Estimated by a model fitted to DFT

With ML-predicted r2SCAN+rVV10, we obtain for PtSi(101) [Pnma] covered by Ag(111) [Fm-3m] an ideal work of separation (W_sep) of 2.2 J/m2.
Calculations on 6H SiC(0001)B covered by Ba2BiSbO6(0001) [R-3] with ML-predicted r2SCAN+rVV10 yield an ideal work of separation (W_sep) of 2.7 J/m2.